{"compound": "a-Si-N-C-H (26 at.% N, 24 at.% C and 7 at.% H, balance Si, mass density 2.848 g cm⁻³)", "method": "ML-r2SCAN+rVV10", "remark": "a learned potential made the glass", "formation energy [eV atom⁻¹]": -0.4}